Estimated by a model fitted to DFT

formula, method, remark, ideal work of separation (W_sep) [J/m²]
strontium zinc oxide (001) (Pnma) with a PtCoO2 (0001) (R-3m) overlayer, ML-estimated r2SCAN+rVV10, this method failed a lab check: work of separation, 2.72
I4/m Nb5Te4(100) on P-3m1 Sb2Te(0001), ML-estimated r2SCAN+rVV10, -, 0.22